Surrogate-model predictions

fcc Co(111) on top of orthorhombic Zr<sub>2</sub>Se(010) / surrogate r2SCAN+rVV10 / work of separation 3.6 J/m^2
cubic TmMg(110) on top of hexagonal Ti<sub>2</sub>AlC(0001) / surrogate r2SCAN+rVV10 / work of separation 3 J/m^2